# Values estimated by a neural network for real and hypothetical materials

Pnma BaCu2S2(101) on I4/mmm Ba2SnO4(001) | ML-r2SCAN+rVV10 | interface dipole barrier 2.09 eV